Estimates from a network trained on simulations for known or invented materials:

[ML-r2SCAN meta-GGA] ScMn2InB [P4/mmm]: cohesive energy Ec = 4.1 eV/atom
[ML-r2SCAN shifted to the HSE06 gap] Mg3Zr2O7 [I4/mmm]: limiting efficiency of a 0.5-micrometre-thick solar cell based on the direct absorption spectrum = 0 %